Machine-learning estimates, not calculations

Crystal, Theory, Remark, Work of separation [J/m²]
barium trisulfide (001) with a Ca2ZnN2 (110) overlayer, ML-r2SCAN+rVV10, -, 0.36
dysprosium (10-10) with a NbRu (111) overlayer, ML-r2SCAN+rVV10, -, 3.79
AgLaOS (001) with a HfIr3 (100) overlayer, ML-r2SCAN+rVV10, this method failed a lab check: work of separation, 2.6
VFeSb (110) with a silica (100) [P4_12_12] overlayer, ML-r2SCAN+rVV10, -, 2.14
Fd-3m La2Zr2O7(110) on Pm-3m RbCaF3(110), ML-r2SCAN+rVV10, -, 0.83
NaHoS2 (10-14) with a protactinium (110) overlayer, ML-r2SCAN+rVV10, this method failed a lab check: work of separation, 1.93
neodymium monosulfide (100) with a ThNi2 (10-11) overlayer, ML-r2SCAN+rVV10, -, 1.62
thallium indium disulfide (0001) with a discandium carbide (0001) overlayer, ML-r2SCAN+rVV10, this method failed a lab check: work of separation, 0.75